These calculated values have been blurred a little, so none is exact

1. monoclinic hafnium zirconate (Pc), hydrogen in an interstitial position neighboring carbon replacing oxygen, an ordered alloy: approximate HSE06 ε(1−/3−) − Ev 5.15 eV
2. tetragonal germanium(IV) oxide, oxygen divacancy: approximate HSE06 ε(2+/1+) − Ev 3.52 eV
3. zinc blende cadmium(II) telluride (F4̄3m), vacant cadmium site neighboring sodium replacing cadmium: approximate HSE06 ε(0/1−) − Ev -0.27 eV
4. diamond cubic Si (Fd-3m), Si vacancy: approximate HSE06 ε(2+/1+) − Ev 0.01 eV
5. monoclinic zirconium(IV) oxide, gallium replacing zirconium neighboring fluorine replacing oxygen: approximate HSE06 (remark: the host may rearrange around F_O–Ga_Zr(+2)) ε(2+/1+) − Ev 0.13 eV
6. cubic indium monophosphide (F4̄3m), vacant indium site neighboring nitrogen replacing phosphorus: approximate HSE06 (remark: N_P–v_In(+3) can rearrange into a lower defect; the host may rearrange around N_P–v_In(+3); N_P–v_In(+1) can rearrange into a lower defect; the host may rearrange around N_P–v_In(+1); N_P–v_In can rearrange into a lower defect) ε(3+/1+) − Ev 0.27 eV
7. α-aluminum(III) oxide (R3̄c), hafnium replacing aluminum neighboring carbon replacing oxygen: approximate HSE06 ε(1+/0) − Ev 2.49 eV
8. α-quartz SiO2 (P3221), F on O's site next to a vacancy of Si: approximate HSE06 ε(1−/2−) − Ev 4.34 eV
9. hafnon (hafnium(IV) silicate), hydrogen in an interstitial position neighboring nitrogen replacing oxygen: approximate HSE06 ε(2+/0) − Ev 1.23 eV
10. rock salt magnesium monoxide, nitrogen replacing oxygen neighboring aluminum replacing magnesium: approximate HSE06 (remark: Al_Mg–N_O(+4) may not be converged) ε(4+/2+) − Ev 0.04 eV
11. sinoite (disilicon dinitride oxide), hydrogen in an interstitial position neighboring fluorine replacing oxygen: approximate HSE06 (remark: the host may rearrange around F_O–H_i(0)) ε(0/2−) − Ev 5.52 eV
12. cubic gallium monoarsenide, sulfur replacing arsenic neighboring sulfur replacing arsenic: approximate HSE06 (remark: the host may rearrange around S_As–S_As(0)) ε(2+/0) − Ev 0.97 eV